ML estimates:

| compound | space group | method | shear modulus [GPa] |
|---|---|---|---|
| Rb3BeF5 | I4/mcm | ML-r2SCAN meta-GGA | 16 |